Within ML-DFT (r2SCAN), RbCr₅S₈ [C2/m, No. 12] (for T = 300 K) is found to have an isochoric volumetric heat capacity of 1.9 MJ/(m³ K).